Rough figures, taken from calculations and perturbed at random

formula & space group & system & method & remark & result \\
\hline
ordered Hf$_{0.5}$Zr$_{0.5}$O$_2$ & Pc, #7 & complex formed by O-site N and Hf-site Ti, ordered arrangement of the alloy atoms & approximate hybrid DFT (HSE06) & - & E$_{bind}$ (Fermi energy at mid-gap, positive = bound) 0.27 eV \\
cubic GaP & - & complex formed by Ga-site Si and a H interstitial & approximate hybrid DFT (HSE06) & - & E$_{bind}$ (neutral pair from neutral constituents, positive = bound) 2.44 eV \\
monoclinic ZrO$_2$ & P2$_1$/c, #14 & complex formed by Zr-site Nb and Zr-site Sc & approximate hybrid DFT (HSE06) & - & E$_{bind}$ (Nb$_\text{Zr}^{0}$ + Sc$_\text{Zr}^{1-}$ -> (Nb$_\text{Zr}$–Sc$_\text{Zr}$)$^{1-}$, positive = bound) -0.02 eV \\
wurtzite AlN & P63mc & B on Al's site next to a vacancy of Al & approximate hybrid DFT (HSE06) & B_Al–v_Al can rearrange into a lower defect & transition level ε(2-/3-) measured from the VBM 3.12 eV \\